Machine-learning estimates, not calculations

{"compound": "α-Al2O3", "space_group": "R-3c", "system": "W on Al's site next to interstitial Mn", "method": "ML-estimated hybrid DFT (HSE06)", "binding energy (positive if they attract) (W_Al(+3) + Mn_i(+3) → W_Al–Mn_i(+6)) [eV]": -2.74}
{"compound": "zinc blende indium monophosphide", "system": "lanthanum-tin pair (La_In–Sn_In)", "method": "ML-hybrid DFT (HSE06)", "binding energy (positive if they attract) (La_In(0) + Sn_In(+1) → La_In–Sn_In(+1)) [eV]": 0.03}
{"compound": "wurtzite gallium mononitride", "space_group": "P63mc", "system": "yttrium-zinc pair (Y_Ga–Zn_Ga)", "method": "ML-estimated hybrid DFT (HSE06)", "binding energy (positive if they attract) (Fermi level at the valence band's top) [eV]": 0.12}
{"compound": "CuAu-I ordered InGaAs2", "system": "barium-magnesium pair (Ba_In–Mg_Ga), atomically ordered alloy", "method": "ML-estimated hybrid DFT (HSE06)", "binding energy (positive if they attract) (Ba_In(+1) + Mg_Ga(-1) → Ba_In–Mg_Ga(0)) [eV]": 0.33}